Machine-learning estimates (not simulated directly)

Within ML-r2SCAN, Bi12Ir4Ba (Im-3, no. 204) is found to have a bulk modulus of 82 GPa. Within ML-r2SCAN+rVV10, PdNiBa (P21/m, no. 11) is found to have a bulk modulus of 39.6 GPa. Within ML-r2SCAN, MgLiN (P42/mmc, no. 131) is found to have a bulk modulus of 92 GPa. Pd4Zn9Ti3La (P-6m2, no. 187) was studied in ML-r2SCAN, where its bulk modulus equals 116 GPa.